Rough figures, taken from calculations and perturbed at random.

The approximate r²SCAN functional places the ΔE vs. main interface site (Si site, atomic layer 5 of Si) for Se substituting for Ge or Si at the Si0.5Ge0.5/Si(110) heterointerface (1.19×10¹⁴/cm²) (remark: the alloy is an ordered stand-in) at about 0.0 eV.
The value we adopt for the approximate r²SCAN relative energy of an interstitial in the bulk of GaAs (main interface site as zero) of interstitial F at the AlAs/GaAs(001) interface (1.56×10¹⁴/cm²) is 0.8 eV.
Property: energy change on moving the impurity from the main interface site to the Si site in the second atomic layer of Si0.75Ge0.25; system: the Si-on-Si0.75Ge0.25(001) heterojunction with Be incorporated on an interfacial Ge or Si lattice site (1.66×10¹⁴/cm²) (remark: the alloy is an ordered stand-in); approximate r²SCAN value: about 0.05 eV.
For the O-for-As or O-for-P substitution at the heterointerface of In0.5Ga0.5As on (001)-oriented InP (1.43×10¹⁴/cm²), the energy for P-site substitution in the InP interior with respect to the main interfacial site at the approximate HSE06 level of theory is 0.00 eV.
In approximate HSE06, the energy difference ΔE when replacing In in the fourth In0.5Ga0.5As atomic layer, measured from the main interface site associated with Si substituting for Al, Ga or In at the In0.5Al0.5As/In0.5Ga0.5As(001) interface (1.44×10¹⁴/cm²) is 0.01 eV.
The approximate r²SCAN number for the energy for P-site substitution in the In0.5Ga0.5P interior with respect to the main interfacial site of the In0.5Al0.5P/In0.5Ga0.5P(001) heterostructure with an interfacial P atom replaced by Te (1.55×10¹⁴/cm²) is 0.0 eV.
Estimated energy difference ΔE when replacing Ga in the fourth GaAs atomic layer, measured from the main interface site for Si in place of Al or Ga at the interface of AlAs on GaAs(001) (1.56×10¹⁴ per cm²) (approximate r²SCAN): about 0.0 eV.
We report the approximate HSE06 site energy w.r.t. the main interface site (substituting for In, 1st InP atomic layer) for B in place of Ga or In at the interface of In0.5Ga0.5As on InP(001) (1.43×10¹⁴ per cm²) as about -0.01 eV.
Approximate HSE06 puts the interstitial site energy at the interface, referenced to the main interface site for the H interstitial at the interface between Si0.75Ge0.25 and the Si(001) substrate (1.69×10¹⁴/cm²) (remark: the alloy is an ordered stand-in) at 0.04 eV.
Entry for In in place of Ge or Si at the interface of Si0.75Ge0.25 on Si(001) (1.69×10¹⁴ per cm²) (remark: the alloy is an ordered stand-in): approximate r²SCAN site energy when replacing a host atom in the third silicon atomic layer, with the main interface site taken as zero = about 0.11 eV.
Note on the Fe-for-Ga or Fe-for-In substitution at the heterointerface of In0.5Ga0.5P on (001)-oriented GaAs (1.56×10¹⁴/cm²): energy change on moving the impurity from the main interface site to the Ga site in the second atomic layer of GaAs with approximate r²SCAN is 0.05 eV.
